Machine-learning estimates for known or invented materials.

When PrFeP2O8 (Pmn2_1, No. 31) is calculated with ML-r²SCAN+U and HSE06, the largest shear thickness coupling k2 is 2.2 %.
When SnIrRu (F-43m, No. 216) is calculated with ML-r2SCAN meta-GGA, the hydrostatic bulk modulus is 205 GPa.
We ran ML-r²SCAN shifted to the HSE06 gap on ZnAlF5·2H2O (Imma, No. 74) and found that its onset of direct absorption at 1 per μm is 8.56 eV.
When Sc2YP3 (P-3m1, No. 164) is calculated with ML-r²SCAN+D4, the magnetic moment is 0.000 μB/atom.
When C16H14Cl2V2O2 (C2/c) is calculated with ML-r²SCAN+rVV10, the gap slope with pressure is -35 meV/GPa.
When In on Cd's site in Cu2CdSiS4 (I-42m) (in the growth that favours it most) is calculated with ML-r²SCAN+rVV10 with HSE06 band edges (remark: further charges may be stable), the formation energy with Fermi level at valence band top (charge 0) is 1.22 eV.
When Ca6Al4In3Cu9Ge14 (P3) is calculated with ML-r2SCAN meta-GGA, the volume is 19.3 Å³/atom.
We ran ML-r2SCAN meta-GGA on NpAu2Sn2 (I4/mmm) and found that its daylight through a 10 nm film is 21.8 %.
When Ag5Ru (P4/mmm, No. 123) is calculated with ML-r2SCAN meta-GGA, the width of hyperbolic range is 0.000 eV.
We ran ML-r2SCAN meta-GGA on PrGd2O2 (I4/mmm, No. 139) and found that its reflectance (650 nm) is 51.3 %.
When In3CoCa3Si2 (Pmma, No. 51) is calculated with ML-r2SCAN meta-GGA, the reflectance (650 nm) is 54.9 %.
We ran ML-r2SCAN meta-GGA on Mg3O2Cl2 (P2_1/c, No. 14) and found that its electron polaron binding is 121 meV.
We ran ML-r²SCAN+SOC on In2Te2S (Cmc2_1, No. 36) and found that its valence spin splitting is 11.12 meV.
We ran ML-r2SCAN meta-GGA on Pd3Cr9Zn6Ca (R3, No. 146) and found that its interband ε2 (2 eV) is 20.8.
We ran ML-r²SCAN+U on Li7Fe11O20 (P4/mmm) and found that its vibrational free energy (100 K) is 66.8 meV/atom.
When CaMgPd5Si2 (Cmme) is calculated with ML-r2SCAN meta-GGA, the reflectance (650 nm) is 63.2 %.
We ran ML-r²SCAN+rVV10 and r²SCAN on NbAg3Te3S (R3m, No. 160) and found that its hole Frohlich coupling is 0.170.
When Li3AgGe6 (R-3m) is calculated with ML-r2SCAN meta-GGA, the colour CIELAB (L*) is 74.6.
We ran ML-r2SCAN meta-GGA on La3Y3Si3WC (P4/nmm) and found that its colour CIELAB (L*) is 73.7.
We ran ML-r²SCAN+rVV10 on SnInZnAl2SrTe5 (P-1, No. 2) and found that its hole mass (along c) is 0.67 m_e.
When Cs2KNd3O12 (P21/m) is calculated with ML-HSE06 hybrid DFT (remark: 4f levels left out), the estimated band gap with spin-orbit coupling is 4.31 eV.
When BiSr2TlSe4 (P2/m, No. 10) is calculated with ML-r²SCAN+rVV10 shifted to the HSE06 gap, the onset of direct absorption at 10 per μm is 2.57 eV.
When LaTeGe2 (P-3m1) is calculated with ML-r2SCAN meta-GGA, the reflectance (633 nm) is 44.7 %.
When Nb2SrNaO6F (I-4m2, No. 119) is calculated with ML-r2SCAN meta-GGA, the electron mass (in the ab plane) is 0.37 m_e.